Output of a DFT surrogate for possibly hypothetical materials (not simulated directly).

formula	space group	theory	cohesive energy [eV/atom]
V9Si2B3Pd	Pmmm	ML-r²SCAN	5.5
Y2ZrNb14InPd4	P4mm	ML-r2SCAN+rVV10	6.1
Ca2Ga3BGe4	P-4m2	ML-r²SCAN	3.7
Ta6ZnAu5	Cmmm	ML-r²SCAN	5.7
Mn6Al5Si6	Pmm2	ML-r2SCAN+rVV10	4.3
CaY2SnO6	R-3	ML-r²SCAN	6.2
HfMnZn2	P63mc	ML-r²SCAN	3.3
Bi6S2Se	C2/m	ML-r²SCAN	2.6
Mg5NiRh4	P4/mmm	ML-r²SCAN	3.9
RbY3VO3	R-3	ML-r2SCAN+rVV10	5.7
InGaAg8Ge	I-4	ML-r²SCAN	2.9
Sc6AlIr2Rh8O5	I4/m	ML-r²SCAN	6.2
Cd5Bi3F	I4/mcm	ML-r2SCAN+rVV10	2.0
Mg2ZrIn3	P4/mmm	ML-r²SCAN	2.9
SrLi4Cu2SbPS11	C2/c	ML-r²SCAN	3.6
Si5Zr3	Cmmm	ML-r²SCAN	5.7
Zr3Nb3P8	Pmmm	ML-r2SCAN+rVV10	5.9
Zr6Ta3Fe2Re9	P63mc	ML-r²SCAN	7.2
Ca3Mn4In2	C2/m	ML-r²SCAN	2.8
Ca4RhP6	R-3c	ML-r²SCAN	4.2
Ga5Ge2	P21/c	ML-r2SCAN+rVV10	3.3
Sr2Os3Si	R-3m	ML-r²SCAN	5.4
InGaGeO4	P4/nmm	ML-r2SCAN+rVV10	4.7
Hf4CoCuP2	Pm	ML-r²SCAN	6.0